ML estimates for possibly hypothetical materials (not simulated directly).

Compound; Space group; Case; Theory; Remark; Result
Dy0.7Si0.3O1.65/4H-SiC stack; -; -; ML-r2SCAN with hybrid band edges; "a learned potential made the glass; this method failed a lab check; 4f levels left out"; conduction band offset (Dy0.7Si0.3O1.65 minus 4H-SiC) 1.0 eV
orthorhombic Pt2Y; Imma; -; ML-DFT (PBEsol); -; electron-phonon resistivity at 300 K 32 μΩ-cm
triclinic CdFeNi4; P1; -; ML-DFT (r2SCAN); -; shear modulus G 63 GPa
orthorhombic CaO6Ta2(0 1 0) slab; Pbcn; -; ML-r2SCAN+rVV10; -; specific surface energy 1.2 J/m2
monoclinic Ag5F6Na; C2/m; -; ML-DFT (r2SCAN); -; electron effective mass m* 0.5 m_0
CoAl on InAlAs2(110); -; -; ML-DFT (r2SCAN); -; areal energy density of the interface 1.4 J/m2
hexagonal Al3Pt24Sc2Sn3; P-6m2; -; ML-DFT (r2SCAN); -; formation energy from the elements -0.7 eV/atom
C-ended antiperovskite-type Ti3AlC (001) with a ruthenium (0001) overlayer; -; -; ML-r2SCAN+rVV10; this method failed a lab check; work of separation (WoS) 4.6 J/m2
Ti5Si3 on CdZnTe2(110); -; -; ML-DFT (r2SCAN); -; areal energy density of the interface 1.0 J/m2
monoclinic Cu2S3Zr; C2/m; -; ML-G0W0 with spin-orbit coupling; -; predicted Eg 1.2 eV
monoclinic NiPd37Te13Tl7(1 1 -1) slab; P2/m; -; ML-r2SCAN+rVV10; -; specific surface energy 1.0 J/m2
monolayer antimonene on Nb2CS2; -; -; ML-r2SCAN+rVV10 with HSE06 band edges; this method failed a lab check; n-type barrier height 1.6 eV
hexagonal Sn3Ti5Zn; P63/mcm; -; ML-r2SCAN, quasi-harmonic to first order; -; r²SCAN orientation-averaged coefficient of linear thermal expansion at 300 K 10 ppm/K
cubic titanium nitride (100) on orthorhombic silicon disulfide (010); -; -; ML-r2SCAN+rVV10 with HSE06 band edges; this method failed a lab check; n-type barrier height 0.3 eV
CaSnO3/CaHf0.75Sn0.25O3 on SrZrO3(001); -; -; an ML model of a dielectric-dependent hybrid+SOC; this method failed a lab check; valence-band offset (CaSnO3 minus CaHf0.75Sn0.25O3) -0.1 eV
C5H8O3S2; P21/c; -; ML-r2SCAN+rVV10; -; predicted Eg 3.2 eV
cubic BaInKMoO6(2 1 1) slab; F-43m; -; ML-DFT (r2SCAN); -; specific surface energy 1.1 J/m2
hexagonal O6RuSrTe; P-6m2; -; ML-DFT (r2SCAN); -; Tr(κL)/3 of the isotopically pure material at 300 K (BTE, r2SCAN functional) 7 W/m-K
tetragonal BaRu2Y; P4/nmm; -; ML-hybrid DFT (HSE06); -; predicted Eg 0.0 eV
KxAg1−xNbO3 (x = 0.5)/yttrium scandate interface grown on SrHf0.25Ti0.75O3(001); -; -; an ML model of a dielectric-dependent hybrid+SOC; this method failed a lab check; valence-band offset (K0.5Ag0.5NbO3 minus YScO3) 0.5 eV
I41md NbP(103) on F-43m NbFeSb(110); -; -; ML-r2SCAN+rVV10 with HSE06 band edges; this method failed a lab check; n-type barrier height 0.5 eV
amorphous Al56Hf19La14Ti11 oxide; -; -; ML-r2SCAN+rVV10; a learned potential made the glass; Young's modulus 130 GPa
orthorhombic Hf4InN2; Cmcm; -; ML-DFT (r2SCAN); -; formation energy from the elements -1.2 eV/atom
orthorhombic BrGd2N(1 0 0) slab; Pmn21; -; ML-DFT (r2SCAN); -; work function 3.0 eV
rhombohedral Co3IrTi4; R-3m; -; ML-DFT (r2SCAN); -; free-carrier plasma frequency 3.2 eV
tetragonal La2Ni4PtSn3; P-4m2; -; ML-DFT (r2SCAN); -; predicted Eg 0.0 eV
monoclinic BeCu8O8Pb3; P2/c; -; ML-r2SCAN+U; -; shear modulus G 19 GPa
orthorhombic Be3Hf2; Cmcm; neutral vacant hafnium site (VHf), Hf-rich; ML-DFT (r2SCAN); -; E_f 3.7 eV
C3I7BrO6; P21212; (010) surface; ML-r2SCAN+rVV10; -; ionization potential (IP) 6.1 eV
MgS1−xSex (x = 0.8125)/MgS1−xTex (x = 0.5625) interface grown on ZnTe(001); -; -; ML-HSE06+SOC; this method failed a lab check; valence-band offset (MgS0.1875Se0.8125 minus MgS0.4375Te0.5625) -0.9 eV
amorphous Ge33Ag12Te55; -; -; ML-r2SCAN+rVV10; a learned potential made the glass; mass per unit volume 5.9 g/cm3
orthorhombic OsAs2 (010)/silica (001) (P41212) heterointerface; -; -; ML-r2SCAN+rVV10 with HSE06 band edges; -; valence-band offset (OsAs2 minus SiO2) 3.1 eV